# Learned estimates of DFT results for materials that may not exist

Formula & Symmetry & Method & Result \\
\hline
Ti₂Nb₁₄Co₇P₈Pd & P4mm, #99 & ML-r²SCAN & bare plasma frequency ωpl 2.21 eV \\
YScIr₃Al intermetallic & R3m, #160 & ML-r²SCAN & bare plasma frequency ωpl 3.18 eV \\
Y₂MgCu₂Sn₄Pd₃ & I4̄m2, #119 & ML-r²SCAN & bare plasma frequency ωpl 4.61 eV \\
Y₈As₄S₃ & C2/m, #12 & ML-r²SCAN & intraband plasma energy at the r2SCAN level 2.97 eV \\
Ba₃MgAu₅ intermetallic & Pmmn, #59 & ML-r²SCAN, from the Fermi surface & mean plasma frequency 3.12 eV \\
PrNiGeH₂ & P6₃/mmc, #194 & ML-r²SCAN & intraband plasma energy at the r2SCAN level 4.36 eV \\
Ba₄Al₁₀NiPd₉ intermetallic & R3̄m, #166 & ML-r²SCAN & bare plasma frequency ωpl 3.60 eV \\
Sc4SiSe2 & R-3m & ML-r²SCAN+rVV10 & bare plasma frequency ωpl 2.39 eV \\
Zr₂Pd₉In intermetallic & P4/mmm, #123 & ML-r²SCAN & bare plasma frequency ωpl 3.07 eV \\
ordered CoPdAs₀.₅P₀.₅ & P4mm, #99 & ML-r²SCAN & bare plasma frequency ωpl 2.57 eV \\
lanthanum copper aluminum silicide LaCuAl₂Si & I4mm, #107 & ML-r²SCAN & bare plasma frequency ωpl 3.54 eV \\
Ca₁₅Cu₂Si₄P₃ & P4/mmm, #123 & ML-r²SCAN & bare plasma frequency ωpl 1.35 eV \\
NaNi4O8 & P-3m1 & ML-r²SCAN & bare plasma frequency ωpl 1.24 eV \\
VSbS & Pmn21 & ML-r²SCAN & bare plasma frequency ωpl 1.62 eV \\
SrClIn₆ & P4/mmm, #123 & ML-r²SCAN & bare plasma frequency ωpl 4.46 eV \\
TiFeCuRh intermetallic & P4/mmm, #123 & ML-r²SCAN & bare plasma frequency ωpl 3.89 eV \\